## PbZr0.25Ti0.75O3/PbTiO3 on SrTiO3(001)
an ML model of a dielectric-dependent hybrid with spin–orbit coupling results
remark: this method failed a lab check
electron barrier from the first layer into the second: 0.04 eV

## In<sub>0.6875</sub>Al<sub>0.25</sub>Ga<sub>0.0625</sub>As/In<sub>0.8125</sub>Ga<sub>0.1875</sub>As<sub>0.6875</sub>Sb<sub>0.3125</sub>, coherently strained to (001)-oriented CdSe
ML-HSE06 with spin–orbit coupling results
remark: this method failed a lab check
hole barrier from the first layer into the second: -0.36 eV

## YCs<sub>2</sub>P<sub>2</sub>S<sub>7</sub> (C2, no. 5)
ML-r2SCAN results
electronic permittivity by r2SCAN: 4.02

## Ti<sub>7</sub>Hf<sub>9</sub>SiSb<sub>7</sub>P<sub>10</sub>(110) surface (P4/mmm, no. 123)
ML-RPBE results
surface energy: 0.82 J/m2